## (010) orthorhombic TiIr6Al5 surface in Immm
ML-RPBE results
N adsorption energy (RPBE): -0.01 eV

## MgBeTe2 in P41212, Te vacancy
ML-DD-RSH-CAM results
remark: further charges may be stable
(0/1-) level relative to the valence band maximum: 2.73 eV

## (100) cubic NbMnIrGa surface in F-43m
ML-r2SCAN results
electron work function: 3.89 eV

## Ag2SrAs2O7 in C2/c
ML-r2SCAN results
effective mass (holes): 4.4 m0

## (100) orthorhombic Ce2ThO6 surface in Immm, from the bulk band edges
ML-r2SCAN results
valence band maximum below the vacuum level: 6.15 eV

## (110) tetragonal NiPb3Bi surface in P4_2/mnm
ML-r2SCAN results
r2SCAN-calculated hydrogen adsorption energy ΔE_H: -0.05 eV

## Be3Mg/Al2O3 interface
ML-r2SCAN results
remark: a learned potential made the glass
work of adhesion W_ad for rigid separation: 2.12 J/m^2

## cubic Sc in Im-3m, W at infinite dilution
ML-r2SCAN results
heat of solution ΔH_sol from the pure element: 1.15 eV

## KCoAg2H7 in C222
ML-r2SCAN results
static dielectric constant ε_0: 11.0

## amorphous As13Ge20Si8Se41Te18
ML-r2SCAN+D3 results
remark: a learned potential made the glass
formation energy: -0.10 eV atom⁻¹

## rhombohedral Mo2O4(As2O7) in R3c, O vacancy defect (Vac_{O}), in the growth that favours it most
ML-r2SCAN with HSE06 band edges results
remark: further charges may be stable
formation energy ΔE_f with the Fermi level at the center of the bandgap: 0.35 eV

## tetragonal K2MoOCl5 in I4mm
ML-r2SCAN+U+rVV10 results
predicted energy band gap: 2.31 eV

## triclinic PdSe2S2 in P-1
ML-HSE06 results
predicted energy band gap: 0.45 eV

## CaY2Ni9 in R3m
ML-r2SCAN results
shear modulus G: 59 GPa

## tetragonal Cs2BaH4 in I4/mmm
ML-r2SCAN+rVV10 results
predicted energy band gap: 2.60 eV

## Ti3Mo3SBr6Cl8O in Cc
ML-r2SCAN+U+rVV10 results
CBM effective mass: 21.2 m0